Wherever a method is named below, the value is a machine-learned estimate of what it would give, not a calculation or measurement. Some random noise has been added.

Property: binding energy Eb (energy released on pairing) for neutral pair from neutral constituents; system: H on C's site next to interstitial Pd in C (Fd-3m); ML-predicted HSE06 hybrid DFT value: 11.8 eV.
For the association energy (isolated defects minus complex) for neutral defects of the Al–Ni complex (Al_{i}–Ni_{i}) in cubic CaF2, ML-predicted HSE06 hybrid DFT yields about 0.1 eV.
Entry for the Li-Ru pair (Li_i–Ru_Al) in rhombohedral lanthanum aluminate: ML-predicted HSE06 hybrid DFT binding energy for neutral defects (> 0 is attractive) = about 0.7 eV.
ML-predicted HSE06 hybrid DFT binding energy Eb (positive = bound) for neutral defects for Na on B's site next to interstitial Ru in h-BN (P63/mmc): 6.98 eV.
Applied to the chlorine–antimony complex (Cl(O)–Sb(Be)) in wurtzite beryllium oxide, ML-predicted HSE06 hybrid DFT gives the E_bind (neutral defects, positive means attraction) as -1.0 eV.
Note on the O–W complex (O_{As}–W_{i}) in zinc blende boron monoarsenide: binding energy (positive if they attract) (between neutral defects) with ML-predicted HSE06 hybrid DFT is about 2.9 eV.
Next is a nearest-neighbor Fe_Ti–B_i pair in rutile titania, where ML-predicted HSE06 hybrid DFT puts the binding energy (positive if they attract) (between neutral defects) at 3.6 eV.
For a molybdenum–bismuth defect pair (Mo_Al–Bi_As) in aluminium arsenide, the pairing energy (neutral pair from neutral constituents, isolated defects minus complex) at the ML-predicted HSE06 hybrid DFT level of theory is about 0.66 eV.
